Predictions of a model fitted to DFT for real and hypothetical materials (not simulated directly).

* orthorhombic PtPd2 [Pnma, orthorhombic]: ML-DFT (r2SCAN) formation energy with spin-orbit coupling 0.00 eV/atom
* orthorhombic SiGe3Se4O20 [Imma, orthorhombic]: ML-DFT (r2SCAN) formation energy with spin-orbit coupling -1.15 eV/atom
* tetragonal Ba4As2Se [I-42d, tetragonal]: ML-r2SCAN+rVV10 formation energy with spin-orbit coupling -1.72 eV/atom
* orthorhombic Y14Al13Zn12AgIr7 [Imm2, orthorhombic]: ML-DFT (r2SCAN) formation energy with spin-orbit coupling -0.68 eV/atom
* orthorhombic Ho2RuN6 [Pbam, orthorhombic]: ML-DFT (r2SCAN) formation energy with spin-orbit coupling -0.67 eV/atom
* CsBePO3F2 [P213]: ML-DFT (r2SCAN) formation energy with spin-orbit coupling -2.90 eV/atom
* Sr3Ge2O7 [I4/mmm]: ML-r2SCAN+U formation energy with spin-orbit coupling -2.63 eV/atom
* MgNiIn2 [Cmcm]: ML-DFT (r2SCAN) formation energy with spin-orbit coupling -0.18 eV/atom
* rhombohedral Ta2GaAl3 [R-3m, rhombohedral]: ML-DFT (r2SCAN) formation energy with spin-orbit coupling -0.33 eV/atom
* orthorhombic Pt5Ni5Sn6 [Amm2, orthorhombic]: ML-DFT (r2SCAN) formation energy with spin-orbit coupling -0.28 eV/atom
* monoclinic Y2SiIrPd2Pt15 [C2/m, monoclinic]: ML-DFT (r2SCAN) formation energy with spin-orbit coupling -0.50 eV/atom
* monoclinic CuSnO(AsO4) [C2/c, monoclinic]: ML-DFT (r2SCAN) formation energy with spin-orbit coupling -1.32 eV/atom